Neural-network predictions:

According to ML-r2SCAN with HSE06 band edges, O-site F (FO) in monoclinic Nb2MgO4 (No. 8) (remark: further charges may be stable) has an E(+/0) - E_VBM of 0.98 eV.
At the ML-HSE level, Ga-site Au (AuGa) in triclinic SnGaZnSb3 (No. 1) (remark: further charges may be stable) shows an E(+/0) - E_VBM of 0.01 eV.
At the ML-HSE level, a H interstitial defect (H_i) in monoclinic GaAgSeO (No. 9) (remark: further charges may be stable) shows an E(+/0) - E_VBM of 1.38 eV.
According to ML-r2SCAN with HSE06 band edges, interstitial As in ZnGeAs2 (I-42d) (remark: further charges may be stable) has an E(+/0) - E_VBM of 0.57 eV.
At the ML-HSE level, the N self-interstitial (N_i) in cubic ordered In0.75Ga0.25N (No. 215) (remark: further charges may be stable) shows an E(+/0) - E_VBM of 1.07 eV.
According to ML-r2SCAN+rVV10 with HSE06 band edges, Fe on Ca's site in CaAl4S7 (Pmn21) (remark: further charges may be stable) has an E(+/0) - E_VBM of 0.98 eV.
According to ML-r2SCAN+rVV10 with HSE06 band edges, Sb on Sn's site in Ag2CdSnS4 (I-42m) (remark: further charges may be stable) has an E(+/0) - E_VBM of 0.97 eV.
According to ML-HSE, an Ag antisite on the Mg site (AgMg) in tetragonal LaMg2AgS4 (No. 121) (remark: further charges may be stable) has an E(+/0) - E_VBM of 0.15 eV.
According to ML-r2SCAN+rVV10 with HSE06 band edges, As-site O (OAs) in monoclinic BaAs2 (No. 7) (remark: further charges may be stable) has an E(+/0) - E_VBM of 0.29 eV.
At the ML-r2SCAN with HSE06 band edges level, Cd-site In (InCd) in rhombohedral Ga4CdAs4S (No. 160) (remark: further charges may be stable) shows an E(+/0) - E_VBM of 1.25 eV.
At the ML-DD-RSH-CAM level, a Cu interstitial defect (Cu_i) in M'-fergusonite TaErO4 (remark: further charges may be stable; 4f levels left out) shows an E(+/0) - E_VBM of 5.51 eV.
At the ML-HSE level, Zr-site Mn (MnZr) in tetragonal ZrMgN2 (No. 129) (remark: further charges may be stable) shows an E(+/0) - E_VBM of 0.19 eV.